{"compound": "film of tetragonal MgSiAs2(110) on monoclinic BiSe2(10-1)", "method": "ML-r²SCAN+rVV10", "minimum distance across the interface d_min [Å]": 2.31}
{"compound": "Fe9Rh2Y3", "space_group": "#71", "method": "ML-r2SCAN", "Fermi-level density of states g(EF) in the presence of SOC [per eV per atom]": 0.637}
{"compound": "SnGe2Si", "space_group": "I-42d", "method": "ML-r2SCAN", "maximum longitudinal piezoelectric coefficient d33* [pC/N]": 0.3}
{"compound": "Sc6Sb3P2Se", "space_group": "C2/m", "method": "ML-r2SCAN", "hyperbolic bandwidth [eV]": 0.000}